# A fitted model's guesses for known or invented materials

Crystal, Space group, Method, Estimated band gap [eV]
Ag2Pd(PO3)6, R-3, ML-HSE06 hybrid DFT, 2.44
Ca4La2CuMoF16, I4/mmm, ML-HSE06 hybrid DFT, 2.40
BaYHf3IrO7, P63/mmc, ML-HSE06 hybrid DFT, 2.18
Sr2SeS, #129, ML-HSE06 hybrid DFT, 3.15
Ac4Ca3Se3O2F8, #5, ML-HSE06 hybrid DFT, 4.13
HgNaRbCl4, #11, ML-HSE06 hybrid DFT, 3.99
Sn7Ge3Ru2Se24, #38, ML-DD-r2SCANH with spin-orbit coupling, 1.41
BaTlNaO3, #9, ML-HSE06 hybrid DFT, 2.36
C2H2K2N8O5, Pnna, ML-DD-RSH-CAM with spin-orbit coupling, 6.90
Cs4RbCuO3, C2/m, ML-HSE06 hybrid DFT, 2.14
Fr7AsTe2, #194, ML-HSE06 hybrid DFT, 0.69
Sc2Si3AgSn12Te6Ru3, #87, ML-HSE06 hybrid DFT, 0.00
In2CuSe3I, #1, ML-HSE06 hybrid DFT, 1.53
TaTiSr2O6, #129, ML-HSE06 hybrid DFT, 0.05
Ag2ZnSiTe4, #23, ML-HSE06 with spin-orbit coupling, 0.60
Al2ScBO6, #119, ML-DD-RSH-CAM with spin-orbit coupling, 7.91